(101)-oriented Pd8SnTe2 surface (C2/m) by ML-r2SCAN meta-GGA => E_surf 0.93 J m-2
TaMnFeGe (F-43m) by ML-r2SCAN meta-GGA => high-frequency relative permittivity 26.5
SrIn2S4 (P-1), antisite indium on the strontium sublattice (InSr) by ML-HSE06 hybrid DFT (remark: further charges may be stable) => (-/0) level relative to the valence band maximum 1.68 eV
Zn3TeSe2 (Amm2) by ML-r2SCAN meta-GGA => CBM effective mass 0.135 m_0
(001)-oriented Cs2CdSiSe4 surface (C2/c) by ML-r2SCAN+rVV10 => E_surf 0.27 J m-2
InxGa1−xAs (x = 0.3125)–Al0.6875Ga0.3125As0.3125Sb0.6875 heterointerface on InP(001) by ML-HSE06+SOC (remark: this method failed a lab check) => barrier height for holes going from the first layer to the second layer -0.23 eV
ZrSnSe3 (Pnma), substitutional sodium on the tin site (NaSn) by ML-HSE06 hybrid DFT (remark: further charges may be stable) => (0/+) level relative to the valence band maximum 0.01 eV
LaRh3 on 6H-SiC(0001) by ML-r2SCAN with HSE06 band edges (remark: this method failed a lab check) => n-SBH 1.19 eV
BiRhS (P213), interstitial potassium (K_i), under the most favorable growth conditions for the defect by ML-r2SCAN with HSE06 band edges (remark: further charges may be stable) => formation energy ΔEf with the Fermi level at the center of the bandgap 4.38 eV
K7Ca2Hg18Pb5Au7 (Immm) by ML-r2SCAN meta-GGA => bulk modulus K 31.6 GPa
La6In2Al (Fmm2) by ML-r2SCAN meta-GGA => plasma frequency 1.90 eV
(0001)-oriented La8ZnCoCu6 surface (P-6m2) by ML-r2SCAN meta-GGA => work function φ 2.89 eV
TiAl (101)/andalusite-structured Al2SiO5 (101) by ML-r2SCAN+rVV10 (remark: this method failed a lab check) => work of separation (WoS) 1.22 J m-2
melt-quenched amorphous SiO2-Y2O3-Ta2O5 (molar ratio 82.4:10.6:7.1) by ML-r2SCAN meta-GGA (remark: a learned potential made the glass) => formation energy E_f -3.06 eV/atom
β-SiB3 (010) covered by cubic In2O3 (110) by ML-r2SCAN+rVV10 with HSE06 band edges => barrier height for holes going from the film to the substrate -2.12 eV
V2O3(SeO3)2 (P21/c), interstitial Li by ML-HSE06 hybrid DFT (remark: further charges may be stable) => (0/+) level relative to the valence band maximum 2.40 eV
BaSrMgTeO6 (P4/nmm) by ML-r2SCAN and HSE06 => static dielectric constant κ 15.1
Ni3P2O8 (Cmce), neutral oxygen vacancy defect (VO), under oxygen-rich conditions by ML-r2SCAN+U => E_form 4.90 eV
BaAlSiO4H (C2/c), Ba vacancy, in the growth that favours it most by ML-r2SCAN with HSE06 band edges (remark: further charges may be stable) => formation energy ΔEf with the Fermi level at the center of the bandgap 2.07 eV
Sr4V4O11 (Cmmm) by ML-r2SCAN meta-GGA => estimated band gap 0.00 eV
Tl2InTaS5 (I4/mmm), (105) surface by ML-r2SCAN+rVV10 => ionization energy 5.52 eV
K5NaO2Se (P4/mmm) by ML-r2SCAN+rVV10 => hole eff. mass 2.94 m_0
BaHfFe3PtAl3 (Pmmn) by ML-r2SCAN meta-GGA => enthalpy of formation -0.40 eV/atom
Ba4La3F17 (P1) by ML-HSE06 hybrid DFT => high-frequency relative permittivity 2.44
amorphous SiO2/HfO2 interface modified by an oxide layer of 75 at.% Ba and 25 at.% Al on a cation basis by ML-r2SCAN meta-GGA (remark: a learned potential made the glass; this method failed a lab check; the HfO2 is largely crystalline) => threshold voltage shift ΔVth -1.076 V
InPO4·H2O (P-1) by ML-r2SCAN meta-GGA (remark: without LO-TO splitting) => maximum zone-center phonon frequency (no LO-TO splitting) 3425 cm⁻¹
(111)-oriented Fe4Co2O9 surface (P-1), from the bulk band edges by ML-HSE06 hybrid DFT => ionization energy 7.33 eV
Sc2TiGeO7 (Pmn21) by ML-r2SCAN meta-GGA => static dielectric constant κ 22.1
Gd2AlGe3 (Pnma) by ML-r2SCAN meta-GGA => plasma frequency 2.39 eV
Mo (110)/CuAl2-structured W2B (101) by ML-r2SCAN+rVV10 (remark: this method failed a lab check) => work of separation (WoS) 5.43 J m-2
orthorhombic PdSi (101)/tetragonal LaCuOS (102) contact by ML-r2SCAN+rVV10 with HSE06 band edges (remark: this method failed a lab check) => n-SBH 1.90 eV
VB2 on Cd2SeTe(001) by ML-r2SCAN with HSE06 band edges (remark: this method failed a lab check) => n-SBH -0.10 eV